Properties predicted by machine learning for possibly hypothetical materials (not first-principles results)

1. hexagonal lanthanum(0001) on an AuZn(111) substrate: ML-r2SCAN+rVV10 (remark: this method failed a lab check) work of separation 2.90 J/m²
2. P-3m1 Cs2PtC2(10-10) on I41/amd TiO2(112): ML-r2SCAN+rVV10 (remark: this method failed a lab check) work of separation 0.45 J/m²
3. Pnma Ca2Si(011) on I-42m Cu2CdSiTe4(110): ML-r2SCAN+rVV10 (remark: this method failed a lab check) work of separation 1.50 J/m²
4. cobalt monogermanide (100) on a copper monotelluride (001) substrate: ML-r2SCAN+rVV10 (remark: this method failed a lab check) work of separation 0.90 J/m²